Surrogate-model predictions

formula; method; remark; W_sep [J/m^2]
TiN(100) on ZrSi₂(001); surrogate r²SCAN+rVV10; -; 1.77
AgYTe₂(001) on zinc-blende BN(100); surrogate r²SCAN+rVV10; -; 0.83
LiPb(11-20) on Co₂MnSi(111); surrogate r²SCAN+rVV10; -; 2.39
CoSi₂(110) on CsPbF₃(110); surrogate r²SCAN+rVV10; this method failed a lab check: work of separation; 0.92
Mo-terminated Mo₃Si(001) covered by Sr(001); surrogate r²SCAN+rVV10; this method has passed no lab check, and failed one on pairs that react; 1.75
Mo₅Ge₃(110) on Ni₂Si(100); surrogate r²SCAN+rVV10; -; 3.98
HfTe₂(0001) on BaZnO₂(10-10); surrogate r²SCAN+rVV10; this method failed a lab check: work of separation; 0.42
PtCoO₂(11-20) on SiGe(110); surrogate r²SCAN+rVV10; this method failed a lab check: work of separation; 2.23
tetragonal YSi₂(001) on PdGe(011); surrogate r²SCAN+rVV10; -; 1.83
Bi₂Ru₂O₇(100) on Y₂Ti₂O₇(100); surrogate r²SCAN+rVV10; this method failed a lab check: work of separation; 1.52
Hf₃Te₂(001) on Ti₃InN(100); surrogate r²SCAN+rVV10; -; 1.14
AuSn₄(010) on HfRu(110); surrogate r²SCAN+rVV10; -; 2.57
Pb(001) on CoSi2(110) (fluorite structure); surrogate r²SCAN+rVV10; this method has passed no lab check, and failed one on pairs that react; 1.46
NbRh₃(111) on rhombohedral Al₂O₃(0001); surrogate r²SCAN+rVV10; this method failed a lab check: work of separation; 2.15
CsF(100) on CaS(100); surrogate r²SCAN+rVV10; -; 0.69
ScB₁₂(111) on CdTe(111)B; surrogate r²SCAN+rVV10; this method failed a lab check: work of separation; 1.23
PbS(100) on Ba₃MgNb₂O₉(01-11); surrogate r²SCAN+rVV10; -; 1.31
Pm-3m TmAu(111) on P6/mmm YCu5(11-21); surrogate r²SCAN+rVV10; -; 2.68
WSi₂(110) covered by Ir(001); surrogate r²SCAN+rVV10; this method has passed no lab check, and failed one on pairs that react; 5.44
Pnma CaSnO3(010) on Pnma SrHfO3(010); surrogate r²SCAN+rVV10; -; 3.22
CaAg(010) on PtSn₂(110); surrogate r²SCAN+rVV10; -; 1.77
ScB₁₂(100) on Sr₃GeO(010); surrogate r²SCAN+rVV10; this method failed a lab check: work of separation; 1.99
ZrIr₃(111) on Ho₂O₂Se(0001); surrogate r²SCAN+rVV10; this method failed a lab check: work of separation; 1.8
LaSeF(10-10) on cubic CdS(100); surrogate r²SCAN+rVV10; -; 0.81
Ac(110) on TiSi₂(010) (Fddd); surrogate r²SCAN+rVV10; -; 2.3
RbTmO₂(10-14) on WS₂(0001); surrogate r²SCAN+rVV10; -; 0.42
P63/mmc La(0001) on P6/mmm BaAg5(0001); surrogate r²SCAN+rVV10; -; 1.96
ZrTe(11-20) on Tb₂O₂Te(101); surrogate r²SCAN+rVV10; this method failed a lab check: work of separation; 1.4
YAg(110) on ZnSe(110); surrogate r²SCAN+rVV10; this method failed a lab check: work of separation; 1.67
NiTe₂(0001) on TaGe₂(0001); surrogate r²SCAN+rVV10; -; 1.29
Ti(10-10) on Ag₂ZnSiS₄(010); surrogate r²SCAN+rVV10; this method failed a lab check: work of separation; 2.5
Co₂MnGe(110) on NaInSe₂(10-14); surrogate r²SCAN+rVV10; this method failed a lab check: work of separation; 1.2